Surrogate-model predictions

{"compound": "P213 CoSi(111) on Imm2 Cu2GeTe3(101)", "method": "estimated r2SCAN+rVV10", "work of interfacial separation [J m⁻²]": 2.2}